* a-(GeO2)0.844(Al2O3)0.087(Ta2O5)0.069: ML-r²SCAN with HSE06's shift (remark: a learned potential made the glass; this method failed a lab check) predicted Eg (Tauc) 4.92 eV
* amorphous Sb55As15Ge22S8: ML-r²SCAN with HSE06's shift (remark: a learned potential made the glass; this method failed a lab check) predicted Eg (Tauc) 0.27 eV
* a-P18Te22Se60 (at.%): ML-r²SCAN with HSE06's shift (remark: a learned potential made the glass; this method failed a lab check) predicted Eg (Tauc) 1.08 eV
* a-(Al2O3)0.538(BaO)0.4(PbO)0.062: ML-r²SCAN with HSE06's shift (remark: a learned potential made the glass; this method failed a lab check) predicted Eg (Tauc) 4.75 eV